hexagonal ScCoIr (space group No. 194) by ML-DFT (r2SCAN) → modulus of rigidity (G) 61 GPa
trigonal Sr<sub>3</sub>Bi<sub>3</sub>O<sub>7</sub> (space group No. 144), at T = 300 K by ML-DFT (r2SCAN) → κ<sub>L</sub> (isotopically pure) 0.98 W/(m K)
β-AlIn0.5Ga0.5O3/β-Al1.5Ga0.5O3 on β-Ga2O3(−201) by an ML model of a dielectric-dependent hybrid+SOC (remark: this method failed a lab check) → hole barrier from β-AlIn<sub>0.5</sub>Ga<sub>0.5</sub>O<sub>3</sub> into β-Al<sub>1.5</sub>Ga<sub>0.5</sub>O<sub>3</sub> 0.62 eV
Zn(0001) on KTaO3(110) (cubic perovskite structure) by ML-r2SCAN+rVV10 with HSE06 band edges → n-type barrier height -0.46 eV